Crystal & Space group & Theory & Result \\
\hline
CaTa₂Ga₂Te₄O₁₇ & No. 157 & ML-HSE06 & high-frequency dielectric constant ε_∞ 4.10 \\
KAlBr₄ & No. 13 & ML-r²SCAN and r²SCAN+rVV10 & high-frequency dielectric constant ε_∞ 2.74 \\
Sr2CoWO6 & C2/m & ML-r²SCAN+U & high-frequency dielectric constant ε_∞ 4.72 \\
C₅H₉N₉O₂S & No. 2 & ML-r²SCAN & high-frequency dielectric constant ε_∞ 2.91 \\
Mg₄Pb₅N₆ & No. 33 & ML-r²SCAN & high-frequency dielectric constant ε_∞ (r2SCAN) 9.1 \\
C₂H₆BaF₈O₄ & No. 15 & ML-r²SCAN and r²SCAN+rVV10 & high-frequency dielectric constant ε_∞ 2.06 \\
BaScSnWO₅N & No. 8 & ML-HSE06 & high-frequency dielectric constant ε_∞ 5.13 \\
C₂O₃F₆ & No. 2 & ML-r²SCAN & high-frequency dielectric constant ε_∞ 1.92 \\
Ba2CuFe2F14 & P-1 & ML-HSE06, on the structure from r²SCAN+U & high-frequency dielectric constant ε_∞ 3.14 \\
AgC2N3 & P3121 & ML-r²SCAN and r²SCAN+rVV10 & high-frequency dielectric constant ε_∞ 3.64 \\
CeMn₂UO₈ & No. 2 & ML-r²SCAN+U and HSE06 & high-frequency dielectric constant ε_∞ 5.64 \\
CeMgN₂ & No. 62 & ML-r²SCAN & high-frequency dielectric constant ε_∞ 9.7 \\